Estimated by a model fitted to DFT

Within ML-HSE06, Sc on the Zr site complexed with W on the Zr site in monoclinic ZrO₂ (space group P2₁/c) (remark: shallow levels aren't counted) is found to have a charge-state transition level (1+/0) referenced to the VBM of 3.16 eV.
Within ML-predicted HSE06, a substitutional Ag dopant complexed with a substitutional Au dopant in diamond cubic Si (remark: shallow levels aren't counted) is found to have a charge-state transition level (0/1-) referenced to the VBM of 0.69 eV.
Al on the La site complexed with interstitial Cl in hexagonal La₂O₃ (space group P3̄m1) was studied in estimated HSE06 (remark: shallow levels aren't counted), where its charge-state transition level (0/1-) referenced to the VBM equals 2.68 eV.
Re on the Hf site complexed with a vacancy on the O sublattice in ordered Hf₀.₅Zr₀.₅O₂ (space group Pc) (ordered mixed crystal) was studied in ML-estimated HSE06 (remark: shallow levels aren't counted), where its charge-state transition level (1+/0) referenced to the VBM equals 3.7 eV.
P on the O site complexed with a vacancy on the Sn sublattice in alpha-SnO (space group P4/nmm) was studied in ML-HSE06 (remark: shallow levels aren't counted), where its charge-state transition level (0/1-) referenced to the VBM equals 0.38 eV.
Zr on B's site next to interstitial vanadium (V, which isn't a vacancy) in BN (space group F-43m) was studied in ML-estimated HSE06 (remark: shallow levels aren't counted), where its charge-state transition level (1+/0) referenced to the VBM equals 3.98 eV.
C on Al's site next to Se on O's site in α-Al2O3 (space group R-3c) was studied in surrogate HSE06 (remark: shallow levels aren't counted), where its charge-state transition level (4-/5-) referenced to the VBM equals 7.36 eV.
Within ML-HSE06, Hf on the Cu site complexed with Ta on the Cu site in Cu₂O (space group Pn3̄m) (remark: shallow levels aren't counted) is found to have a charge-state transition level (2+/1+) referenced to the VBM of 0.88 eV.
Mg on Si's site next to Te on O's site in alpha-quartz SiO2 (space group P3221) was studied in surrogate HSE06 (remark: shallow levels aren't counted), where its charge-state transition level (0/1-) referenced to the VBM equals 4.27 eV.
Cl on the C site complexed with Pd on the Si site in 4H-SiC (space group P6₃mc) was studied in estimated HSE06 (remark: shallow levels aren't counted), where its charge-state transition level (0/1-) referenced to the VBM equals 2.77 eV.
C on the F site complexed with Ga on the Ca site in fluorite CaF₂ was studied in estimated HSE06 (remark: shallow levels aren't counted), where its charge-state transition level (2+/1+) referenced to the VBM equals 4.29 eV.
K on Ga's site next to Si on Ga's site in beta-Ga2O3 (space group C2/m) was studied in ML-predicted HSE06 (remark: shallow levels aren't counted), where its charge-state transition level (2+/1+) referenced to the VBM equals 0.42 eV.
F on the O site complexed with S on the O site in sinoite (Si₂N₂O) was studied in ML-estimated HSE06 (remark: shallow levels aren't counted), where its charge-state transition level (1+/1-) referenced to the VBM equals 3.78 eV.
Interstitial Cu complexed with interstitial H in m-HfO₂ was studied in surrogate HSE06 (remark: shallow levels aren't counted), where its charge-state transition level (0/2-) referenced to the VBM equals 5.2 eV.
Ca on the Cd site complexed with interstitial Mn in zinc-blende CdTe (space group F4̄3m) was studied in ML-HSE06 (remark: shallow levels aren't counted), where its charge-state transition level (2+/1+) referenced to the VBM equals 0.39 eV.
O on the Ge site complexed with interstitial Cr in zinc-blende Si₀.₅Ge₀.₅ (space group F4̄3m) (ordered mixed crystal) was studied in ML-predicted HSE06 (remark: shallow levels aren't counted), where its charge-state transition level (0/1-) referenced to the VBM equals 1.02 eV.
Within estimated HSE06, K on C's site next to a vacancy of C in C (space group Fd-3m) (remark: shallow levels aren't counted) is found to have a charge-state transition level (1-/2-) referenced to the VBM of 3.23 eV.
Within ML-predicted HSE06, Se on the O site complexed with Y on the Sn site in rutile SnO₂ (space group P4₂/mnm) (remark: shallow levels aren't counted) is found to have a charge-state transition level (5+/3+) referenced to the VBM of 0.52 eV.
Within ML-predicted HSE06, Mo on the Ga site complexed with O on the N site in wurtzite GaN (space group P6₃mc) (remark: shallow levels aren't counted) is found to have a charge-state transition level (4+/3+) referenced to the VBM of 0.05 eV.
Mg on the Hf site complexed with antisite Si on the Hf sublattice in HfSiO₄ (space group I4₁/amd) was studied in estimated HSE06 (remark: shallow levels aren't counted), where its charge-state transition level (1-/2-) referenced to the VBM equals 1.41 eV.
Within surrogate HSE06, P on the Si site complexed with Zr on the Si site in β-Si₃N₄ (remark: shallow levels aren't counted) is found to have a charge-state transition level (1+/1-) referenced to the VBM of 3.65 eV.
Within ML-predicted HSE06, P on the Al site complexed with W on the Al site in wurtzite AlN (remark: shallow levels aren't counted) is found to have a charge-state transition level (1-/2-) referenced to the VBM of 4.95 eV.
Cu on the Ga site complexed with Mg on the Ga site in ZB GaAs was studied in ML-estimated HSE06 (remark: shallow levels aren't counted), where its charge-state transition level (0/1-) referenced to the VBM equals 0.09 eV.
Hf on Mg's site next to interstitial Cr in MgO (space group Fm-3m) was studied in ML-estimated HSE06 (remark: shallow levels aren't counted), where its charge-state transition level (3+/2+) referenced to the VBM equals 3.71 eV.
Within surrogate HSE06, Ca on the In site complexed with N on the O site in cubic In₂O₃ (remark: shallow levels aren't counted) is found to have a charge-state transition level (4+/3+) referenced to the VBM of 0.89 eV.
As on the S site complexed with Ge on the W site in 2H-WS₂ was studied in ML-predicted HSE06 (remark: shallow levels aren't counted), where its charge-state transition level (1-/2-) referenced to the VBM equals 0.85 eV.
Within surrogate HSE06, Cl on the O site complexed with Cl on the O site in wurtzite BeO (remark: shallow levels aren't counted) is found to have a charge-state transition level (0/2-) referenced to the VBM of 8.88 eV.
Within ML-predicted HSE06, S on the P site complexed with interstitial Li in 3C-GaP (remark: shallow levels aren't counted) is found to have a charge-state transition level (2+/0) referenced to the VBM of 2.05 eV.
Within ML-estimated HSE06, Mg on the Zn site complexed with Sr on the Ga site in InGaZnO₄ (space group P2/m) (ordered mixed crystal) (remark: shallow levels aren't counted) is found to have a charge-state transition level (1+/0) referenced to the VBM of 0.44 eV.
Within estimated HSE06, Ta on the W site complexed with Zr on the W site in 2H-WSe₂ (remark: shallow levels aren't counted) is found to have a charge-state transition level (1-/2-) referenced to the VBM of 0.61 eV.
Within ML-HSE06, F on the S site complexed with interstitial Fe in 2H-MoS₂ (remark: shallow levels aren't counted) is found to have a charge-state transition level (0/1-) referenced to the VBM of 1.34 eV.
Within estimated HSE06, Sr on the Y site complexed with W on the Y site in C-type Y₂O₃ (remark: shallow levels aren't counted) is found to have a charge-state transition level (2+/1+) referenced to the VBM of 2.55 eV.